ML estimates

formula & method & remark & electron barrier from the first layer into the second [eV] \\
\hline
La0.5Y0.5AlO3/CaHf0.25Sn0.75O3 interface grown on NaTa0.25Nb0.75O3(001) & an ML model of a dielectric-dependent hybrid + spin-orbit coupling & this method failed a lab check & -1.39 \\
β-Al0.75In0.5Ga0.75O3/β-Al1.25In0.25Ga0.5O3 interface grown on β-Al0.5Ga1.5O3(−201) & an ML model of a dielectric-dependent hybrid + spin-orbit coupling & this method failed a lab check & 0.61 \\
β-(In0.125Ga0.875)2O3/β-AlGaO3 interface grown on β-In0.25Ga1.75O3(001) & an ML model of a dielectric-dependent hybrid + spin-orbit coupling & this method failed a lab check & 0.96 \\
LaAl0.5Y0.5O3/PbHf0.25Ti0.75O3 on LaAl0.25Sc0.75O3(001) & an ML model of a dielectric-dependent hybrid + spin-orbit coupling & this method failed a lab check & -3.19 \\